# Predictions of a model fitted to DFT for materials that may not exist

compound	method	remark	static dielectric constant
non-crystalline In2O3-HfO2-WO3 (molar ratio 41.8:48.2:9.9)	ML-DFT (r2SCAN)	a learned potential made the glass	17.8
non-crystalline Ta2O5-TiO2-PbO (molar ratio 37.9:56.6:5.5)	ML-DFT (r2SCAN)	a learned potential made the glass	23.1
non-crystalline SiO2-K2O-P2O5 (molar ratio 71:16.1:12.9)	ML-DFT (r2SCAN)	a learned potential made the glass	5.13
non-crystalline S75Te17Mg8	ML-DFT (r2SCAN)	a learned potential made the glass	10.0
non-crystalline In2O3-Al2O3-ZnO-SnO2 (molar ratio 38.8:33.6:13.8:13.8)	ML-DFT (r2SCAN)	a learned potential made the glass	12.8
amorphous Ge38Ta30P23Mg9 oxide	ML-DFT (r2SCAN)	a learned potential made the glass	8.9
amorphous Zr47Hf43Ge10 oxide	ML-DFT (r2SCAN)	a learned potential made the glass	20.0
amorphous Mo64Al26Zr10 oxide	ML-DFT (r2SCAN)	a learned potential made the glass	10.4
amorphous Zr70Hf22Si8 oxide	ML-DFT (r2SCAN)	a learned potential made the glass	21.0
amorphous Al72Hf16Mg12 oxide	ML-DFT (r2SCAN)	a learned potential made the glass	10.4
non-crystalline As30Te70	ML-DFT (r2SCAN)	a learned potential made the glass	29.6
amorphous In51As25Mo24 oxide	ML-DFT (r2SCAN)	a learned potential made the glass	13.2
amorphous Zn67In22Sn11 oxide	ML-DFT (r2SCAN)	a learned potential made the glass	14.1
non-crystalline ZrO2-Ta2O5-HfO2 (molar ratio 71:18.3:10.7)	ML-DFT (r2SCAN)	a learned potential made the glass	22.0
non-crystalline SiO2-Ta2O5 (molar ratio 71:29)	ML-DFT (r2SCAN)	a learned potential made the glass	8.3
non-crystalline ZnO-Ga2O3-SnO2 (molar ratio 42.9:19:38.1)	ML-DFT (r2SCAN)	a learned potential made the glass	13.6
non-crystalline C28N10Si62 (density 2.484 g/cm³)	ML-DFT (r2SCAN)	a learned potential made the glass	14.8
non-crystalline Nb2O5-Ta2O5-La2O3 (molar ratio 54:28:18)	ML-DFT (r2SCAN)	a learned potential made the glass	21.4
non-crystalline ZnO-SnO2-In2O3-SiO2 (molar ratio 69:26.4:1.5:3)	ML-DFT (r2SCAN)	a learned potential made the glass	13.8
amorphous Si63P37 oxide	ML-DFT (r2SCAN)	a learned potential made the glass	4.22
non-crystalline HfO2-In2O3-ZnO-SnO2 (molar ratio 44.8:21.2:21.8:12.1)	ML-DFT (r2SCAN)	a learned potential made the glass	17.1
amorphous Mo78Na15Pb7 oxide	ML-DFT (r2SCAN)	a learned potential made the glass	12.9
non-crystalline Bi2O3-BaO (molar ratio 38.9:61.1)	ML-DFT (r2SCAN)	a learned potential made the glass	16.7
non-crystalline S49Sr23Se15La13	ML-DFT (r2SCAN)	a learned potential made the glass	16.2